Machine-learning estimates.

ML-r2SCAN meta-GGA gives Zr4GaN2 in Cmcm, no. 63 an interband ε2 (1.25 eV) of 25.4.

ML-r2SCAN meta-GGA predicts that Ni4Al5 in I4/mmm, no. 139 has an interband ε2 (1.25 eV) of 12.3.

ML-r2SCAN meta-GGA gives InRhAg2 in Pmmn, no. 59 an interband ε2 (1.25 eV) of 20.0.

ML-r²SCAN+rVV10 gives LaYPSe in R3m, no. 160 an interband ε2 (1.25 eV) of 0.97.

ML-r2SCAN meta-GGA gives PtAuCrIr in F-43m an interband ε2 (1.25 eV) of 47.2.

ML-r2SCAN meta-GGA predicts that Pd2GaSb in P3212, no. 153 has an interband ε2 (1.25 eV) of 31.2.

ML-r2SCAN meta-GGA gives La3Mo3AgGa2 in P-62m, no. 189 an interband ε2 (1.25 eV) of 36.7.

ML-r2SCAN meta-GGA gives FeRuScZn in F-43m, no. 216 an interband ε2 (1.25 eV) of 33.6.

ML-r²SCAN+rVV10 predicts that BiAlSe2 in R-3m, no. 166 has an interband ε2 (1.25 eV) of 1.78.

ML-r2SCAN meta-GGA gives YMg4Pt in Pmma, no. 51 an interband ε2 (1.25 eV) of 29.8.

ML-r2SCAN meta-GGA predicts that La2Pt3As5 in Ibam, no. 72 has an interband ε2 (1.25 eV) of 20.9.

ML-r2SCAN meta-GGA predicts that Ca2Ge6As3 in P-62m has an interband ε2 (1.25 eV) of 8.6.

ML-r2SCAN meta-GGA gives La6CoRu2Au in R3, no. 146 an interband ε2 (1.25 eV) of 31.7.

ML-r2SCAN meta-GGA gives TiMn2Al in Pmma an interband ε2 (1.25 eV) of 32.0.

ML-r2SCAN meta-GGA gives Cu3NiPd4 in P6/mmm an interband ε2 (1.25 eV) of 36.4.

ML-r2SCAN meta-GGA predicts that La2MgGa4Al3 in P-4m2 has an interband ε2 (1.25 eV) of 33.3.

ML-r2SCAN meta-GGA gives La4Ni2Bi21Pd7Rh15 in P-1, no. 2 an interband ε2 (1.25 eV) of 30.1.

ML-r2SCAN meta-GGA predicts that Ba2Zn3Ga4Sn in P-4m2, no. 115 has an interband ε2 (1.25 eV) of 19.2.

ML-r2SCAN meta-GGA predicts that Ir5Zn2GeB2 in P4/mbm, no. 127 has an interband ε2 (1.25 eV) of 21.0.

ML-r2SCAN meta-GGA gives Sc2Ir2Mg in C2/c, no. 15 an interband ε2 (1.25 eV) of 26.1.

ML-r2SCAN meta-GGA predicts that CoTi2Al in Cmcm, no. 63 has an interband ε2 (1.25 eV) of 30.8.

ML-r2SCAN meta-GGA gives MgZn2Ag2Sn2 in P-421m, no. 113 an interband ε2 (1.25 eV) of 28.5.

ML-r2SCAN meta-GGA gives Ta2Pt in Fmmm an interband ε2 (1.25 eV) of 29.1.

ML-r2SCAN meta-GGA gives MoNiPt in Fd-3m, no. 227 an interband ε2 (1.25 eV) of 45.4.

ML-r2SCAN meta-GGA gives Mg3Co2Sn6Pd5Rh in C2/m, no. 12 an interband ε2 (1.25 eV) of 31.0.

ML-r2SCAN meta-GGA predicts that SrPd2Ga in R-3m, no. 166 has an interband ε2 (1.25 eV) of 6.8.

ML-r2SCAN meta-GGA gives Sr4In3 in R-3, no. 148 an interband ε2 (1.25 eV) of 24.4.

ML-r2SCAN meta-GGA predicts that Ti3Zn3N in Fd-3m has an interband ε2 (1.25 eV) of 30.3.

ML-r²SCAN+rVV10 predicts that CuInCrTe3 in C2/m, no. 12 has an interband ε2 (1.25 eV) of 9.8.

ML-r2SCAN meta-GGA predicts that HoSc2Cu4B12 in Immm has an interband ε2 (1.25 eV) of 17.2.

ML-r²SCAN+U predicts that Li4Ga8Fe4NiPtO4 in R-3m, no. 166 has an interband ε2 (1.25 eV) of 19.1.

ML-r2SCAN meta-GGA gives Ag4ZnGa in Pnma an interband ε2 (1.25 eV) of 30.1.